Machine-learning estimates for known or invented materials.

* Ca8Ga2Si (C2/m): ML-r²SCAN plasma frequency 1.75 eV
* Ba2Mg (Pnma): ML-r²SCAN plasma frequency 1.56 eV